Values estimated by a neural network for materials that may not exist (not calculations)

* MoO2 (100) (P42/mnm) deposited on AlP (110) (F-43m): ML-r2SCAN+rVV10 (remark: this method failed a lab check) work of separation 1.2 J/m²
* Ni4Nb2O9 (space group Pbcn, #60), (110) face: ML-r2SCAN meta-GGA ionization energy 6.0 eV
* LaNaO2 (space group R-3m): ML-r2SCAN, quasi-harmonic to first order mean linear thermal expansion at 300 K by r2SCAN 17 10⁻⁶/K
* two-layer AlPS4 slab: ML-r2SCAN+rVV10 (remark: this method failed a lab check) work of separation 0.20 J/m²
* WSi2 (110)/1L-BiOCl: ML-r2SCAN+rVV10 unrelaxed work of separation 0.5 J/m²
* MnIn2Se3S (space group P1, #1), at 300 K: ML-r2SCAN+rVV10 isotopically pure lattice thermal conductivity 4 W/(m K)
* LaNiSnGa2 (space group Imm2, #44): ML-r2SCAN meta-GGA shear modulus 45 GPa
* Rb2GeF6 (rubidium hexafluorogermanate) (space group I-42m, #121), (100) face, from the bulk band edges: ML-HSE06 hybrid DFT ionization energy 10.2 eV
* AgScSe2 (space group P-3m1, #164), nitrogen at the selenium position, in the growth that favours it most: ML-r2SCAN with HSE06 band edges (remark: further charges may be stable) formation energy with Fermi level in mid gap 1.8 eV
* TlSbTeS (space group P-1, #2), (010) face: ML-r2SCAN+rVV10 surface energy 0.2 J/m2
* amorphous B1O1.09N0.27 on Si: ML-r2SCAN with hybrid band edges (remark: a learned potential made the glass; this method failed a lab check) electron barrier 3.5 eV
* Bi2MgS4 (space group C2/m, #12): ML-r2SCAN meta-GGA mean electron mass 0.4 m_e
* Ca2IrInC (space group P4/mmm, #123): ML-r2SCAN meta-GGA plasma frequency 4.6 eV
* NiAl (nickel monoaluminide) (space group Pm-3m, #221), (110) face: ML-RPBE adsorption energy of Cl by RPBE -0.9 eV
* Cm InGa3N4(010) [wurtzite (11-20)] on P-3m1 HfSe2(0001): ML-r2SCAN+rVV10 (remark: this method failed a lab check) work of separation 0.4 J/m²
* SrCrSi3 (space group P-3m1, #164): ML-r2SCAN meta-GGA plasma frequency 2.3 eV